Surrogate-model predictions

| crystal | method | remark | work of separation [J/m²] |
|---|---|---|---|
| TaN (10$\bar{1}$1) [P$\bar{6}$2m] covered by PrHg (110) | ML-estimated r2SCAN+rVV10 | - | 2.47 |
| NbSe$_{3}$ (10$\bar{1}$) covered by TbMg (100) | ML-estimated r2SCAN+rVV10 | - | 2.94 |
| P-62m Pd2Si(10-10) on P6/mmm YGa2(0001) | ML-estimated r2SCAN+rVV10 | - | 3.33 |
| Fm-3m ZrN(100) on I4/mmm Pr2O2Te(103) | ML-estimated r2SCAN+rVV10 | this method failed a lab check: work of separation | 1.27 |
| P63/mmc BaAgSb(10-10) on P2/c ScTaO4(010) | ML-estimated r2SCAN+rVV10 | - | 0.61 |
| MgPd (110) covered by LaCd (110) | ML-estimated r2SCAN+rVV10 | - | 2.04 |
| I4/m Ti5Te4(100) on Fm-3m Cs2GeF6(110) | ML-estimated r2SCAN+rVV10 | this method failed a lab check: work of separation | 0.2 |
| InF$_{3}$ (10$\bar{1}$4) covered by HfMo$_{2}$ (110) | ML-estimated r2SCAN+rVV10 | this method failed a lab check: work of separation | 3.25 |
| Fm-3m Au(110) on Pbcn W2C(010) | ML-estimated r2SCAN+rVV10 | - | 3.25 |
| Bi (01$\bar{1}$2) covered by ZrW$_{2}$ (111) | ML-estimated r2SCAN+rVV10 | - | 3.25 |
| GaAs (110) covered by Mo$_{3}$Si (110) | ML-estimated r2SCAN+rVV10 | this method failed a lab check: work of separation | 3.12 |
| CuBr (110) covered by IrGe (001) | ML-estimated r2SCAN+rVV10 | this method failed a lab check: work of separation | 0.97 |
| Pb (100) covered by MgCu$_{2}$ (110) | ML-estimated r2SCAN+rVV10 | - | 1.9 |
| Al (100) covered by Zr$_{3}$Si (100) | ML-estimated r2SCAN+rVV10 | - | 3.15 |
| P42/mnm CoGa3(001) on Fm-3m GeTe(100) | ML-estimated r2SCAN+rVV10 | this method failed a lab check: work of separation | 1.57 |
| Ta$_{5}$Ge$_{3}$ (110) covered by AlB2-type YSi$_{2}$ (11$\bar{2}$0) | ML-estimated r2SCAN+rVV10 | - | 3.08 |
| KCl (100) covered by Cu (111) | ML-estimated r2SCAN+rVV10 | this method failed a lab check: work of separation | 0.34 |
| Sc (0001)/ZrN (001) | ML-estimated r2SCAN+rVV10 | this method has passed no lab check, and failed one on pairs that react | 2.67 |
| Rb$_{2}$PtS$_{2}$ (011) covered by WN (10$\bar{1}$0) | ML-estimated r2SCAN+rVV10 | this method failed a lab check: work of separation | 0.56 |
| MgV$_{2}$O$_{6}$ (10$\bar{1}$) covered by LaNi$_{2}$ (100) | ML-estimated r2SCAN+rVV10 | this method failed a lab check: work of separation | 2.76 |
| CaF$_{2}$ (110) covered by Al (110) | ML-estimated r2SCAN+rVV10 | this method failed a lab check: work of separation | 0.6 |
| ThGe (100) covered by Sn (110) | ML-estimated r2SCAN+rVV10 | - | 1.52 |
| TiRu (110) covered by Hf (10$\bar{1}$1) | ML-estimated r2SCAN+rVV10 | - | 4.33 |
| P63/mmc Dy(0001) on Fm-3m TaN(100) | ML-estimated r2SCAN+rVV10 | - | 2.88 |